Rough figures, taken from calculations and perturbed at random

corundum (alumina), H–La complex (H_i–La_Al) | approximate HSE06 | binding energy of the complex (E_F at midgap, positive means attraction) 0.81 eV
orthorhombic hafnium oxide (#29), H–C complex (H_i–C_O) | approximate HSE06 | binding energy of the complex ((C_O-H_i) (q = -1) from C_O (q = -2) + H_i (q = +1), positive means attraction) 1.8 eV
monoclinic ordered Hf0.5Zr0.5O2 (#7), C–C complex (C_O–C_O), chemically ordered alloy | approximate HSE06 (remark: a level of C_O–C_O may be missing) | binding energy of the complex ((C_O-C_O) (q = +2) from C_O (q = 0) + C_O (q = +2), positive means attraction) 5.14 eV
monoclinic ZrO2 (P21/c), C on O's site next to Nb on Zr's site | approximate HSE06 (remark: the host may rearrange around C_O–Nb_Zr(+5); C_O–Nb_Zr(+5) may not be converged; the host may rearrange around C_O(+4)) | binding energy of the complex ((C_O-Nb_Zr) (q = +5) from C_O (q = +4) + Nb_Zr (q = +1), positive means attraction) -0.5 eV
wurtzite GaN (P63mc), O on N's site next to a vacancy of N | approximate HSE06 | binding energy of the complex (neutral defects, positive means attraction) 0.87 eV
4H-SiC (P63mc), As on Si's site next to interstitial N | approximate HSE06 (remark: N_i can rearrange into a lower defect) | binding energy of the complex (neutral defects, positive means attraction) 1.84 eV
2H-molybdenum disulfide (#194), W–Se complex (W_Mo–Se_S) | approximate HSE06 | binding energy of the complex ((Se_S-W_Mo) (q = 0) from Se_S (q = 0) + W_Mo (q = 0), positive means attraction) -0.21 eV
diamond cubic Si (Fd-3m), In on Si's site next to Te on Si's site | approximate HSE06 | binding energy of the complex ((In_Si-Te_Si) (q = 0) from In_Si (q = -1) + Te_Si (q = +1), positive means attraction) 0.67 eV